Estimates for ideal, clean interfaces

## tetragonal FePd (001) on top of orthorhombic SrN6 (001)
ML-estimated r²SCAN+rVV10 results
remark: this method failed a lab check: work of separation
work of separation: 1.98 J/m²

## Fm-3m InTe(111) on F-43m BeSe(110)
ML-estimated r²SCAN+rVV10 results
remark: this method failed a lab check: work of separation
work of separation: 0.36 J/m²